Surrogate-model predictions for materials that may not exist (not calculations):

| compound | symmetry | case | theory | remark | result |
|---|---|---|---|---|---|
| arsenopyrite-type FeSbS | - | I<sub>S</sub> defect, growth conditions most conducive to defect formation | ML-r2SCAN with HSE06 band edges | further charges may be stable | defect formation enthalpy with the Fermi energy at midgap 2.4 eV |
| Zr<sub>3</sub>Sn<sub>2</sub>Se<sub>8</sub> | C2/m | Al<sub>Zr</sub> defect, growth conditions most conducive to defect formation | ML-r2SCAN+rVV10 with HSE06 band edges | further charges may be stable | defect formation enthalpy with the Fermi energy at midgap 0.3 eV |
| CuHg<sub>3</sub>Mg<sub>3</sub>AlTe<sub>8</sub> | P-4 | H<sub>i</sub> defect | an ML model of the study of a defect (r2SCAN+rVV10, against HSE06's band edges) | further charges may be stable | ΔE<sub>f</sub> of the defect at midgap under optimal growth conditions for its formation 1.6 eV |
| BeCdSi2P4 | I-4 | Ag on Cd's site, in the growth that favours it most | ML-r2SCAN with HSE06 band edges | further charges may be stable | defect formation enthalpy with the Fermi energy at midgap 0.4 eV |